Predictions of a model fitted to DFT for possibly hypothetical materials

When monoclinic CuNiSb2H6Br2 [C2, no. 5] is calculated with ML-r2SCAN, the E_f is -0.1 eV/atom. We ran ML-r2SCAN on Bi2Ge2O7 [Fd-3m] and found that its E_f is -1.5 eV/atom. We ran ML-r2SCAN on Sr2PdV2O8 [C2/m] and found that its E_f is -2.6 eV/atom. When triclinic HgGaAsCl2 [P1, no. 1] is calculated with ML-r2SCAN, the E_f is -0.8 eV/atom.